Output of a DFT surrogate for known or invented materials (not first-principles results)

ML-r2SCAN+rVV10 run on melt-quenched amorphous B0.56Al0.44O1.19N0.21 (remark: a learned potential made the glass) finished: mass density = 2.48 g/cm3
ML-r2SCAN run on melt-quenched amorphous Fe46P31Si20B3 (remark: a learned potential made the glass) finished: mass density = 5.76 g/cm3
ML-r2SCAN+rVV10 run on amorphous Si54Y27Al19 oxynitride with 50% N (remark: a learned potential made the glass) finished: mass density = 3.65 g/cm3
ML-r2SCAN+rVV10 run on amorphous SiBiLaON (25.1 at.% Si, 10.8 at.% Bi, 2.7 at.% La, 42.9 at.% O and 18.4 at.% N) (remark: a learned potential made the glass) finished: mass density = 4.77 g/cm3
ML-r2SCAN+rVV10 run on melt-quenched amorphous Te43Ge31Sb16Ag10 (remark: a learned potential made the glass) finished: mass density = 5.98 g/cm3
ML-r2SCAN+rVV10 run on melt-quenched amorphous ZrO2-HfO2-Nb2O5 (molar ratio 65.9:24.2:9.9) (remark: a learned potential made the glass) finished: mass density = 6.23 g/cm3
ML-r2SCAN run on a-Ni63La26Ti11 (remark: a learned potential made the glass) finished: mass density = 7.50 g/cm3
ML-r2SCAN+rVV10 run on amorphous Al41Se41Ag18 (remark: a learned potential made the glass) finished: mass density = 4.62 g/cm3
ML-r2SCAN+rVV10 run on amorphous Ge6Sb3Te91 (remark: a learned potential made the glass) finished: mass density = 5.69 g/cm3
ML-r2SCAN+rVV10 run on melt-quenched amorphous Se68Ge24Sn8 (remark: a learned potential made the glass) finished: mass density = 4.35 g/cm3
ML-r2SCAN+rVV10 run on melt-quenched amorphous ZrO2-HfO2-Ga2O3 (molar ratio 49.7:42.2:8.1) (remark: a learned potential made the glass) finished: mass density = 7.06 g/cm3
ML-r2SCAN+rVV10 run on amorphous Ge11S58Te31 (remark: a learned potential made the glass) finished: mass density = 3.70 g/cm3
ML-r2SCAN+rVV10 run on melt-quenched amorphous ZnO-Ga2O3-SiO2 (molar ratio 74:10.5:15.5) (remark: a learned potential made the glass) finished: mass density = 4.90 g/cm3
ML-r2SCAN+rVV10 run on amorphous Zr58Cu30Si12 oxide (remark: a learned potential made the glass) finished: mass density = 5.16 g/cm3
ML-r2SCAN+rVV10 run on melt-quenched amorphous TiO2-Ta2O5-Nb2O5 (molar ratio 78.8:17:4.2) (remark: a learned potential made the glass) finished: mass density = 5.27 g/cm3
ML-r2SCAN+rVV10 run on melt-quenched amorphous Se68As28Sb4 (remark: a learned potential made the glass) finished: mass density = 4.47 g/cm3
ML-r2SCAN+rVV10 run on melt-quenched amorphous Se79Te21 (remark: a learned potential made the glass) finished: mass density = 4.63 g/cm3
ML-r2SCAN run on melt-quenched amorphous Fe43B22Si19Co16 (remark: a learned potential made the glass) finished: mass density = 6.76 g/cm3
ML-r2SCAN+rVV10 run on amorphous Te61Zn22Sn17 oxide (remark: a learned potential made the glass) finished: mass density = 5.67 g/cm3
ML-r2SCAN+rVV10 run on melt-quenched amorphous Se50Ge34As16 (remark: a learned potential made the glass) finished: mass density = 4.49 g/cm3
ML-r2SCAN+rVV10 run on melt-quenched amorphous ZrO2-Ta2O5-Nb2O5 (molar ratio 59.2:26.8:14.1) (remark: a learned potential made the glass) finished: mass density = 6.20 g/cm3
ML-r2SCAN+rVV10 run on melt-quenched amorphous Si0.9Mg0.1O1.41N0.33 (remark: a learned potential made the glass) finished: mass density = 2.49 g/cm3
ML-r2SCAN+rVV10 run on amorphous Sn49Ni38In13 oxide (remark: a learned potential made the glass) finished: mass density = 6.45 g/cm3
ML-r2SCAN+rVV10 run on amorphous W63Mo37 oxide (remark: a learned potential made the glass) finished: mass density = 5.10 g/cm3